# Approximate values from a learned model for materials that may not exist

ML-r2SCAN+rVV10 run on Ag(111)/1L-WSe2 contact finished: unrelaxed work of separation = 0.64 J/m²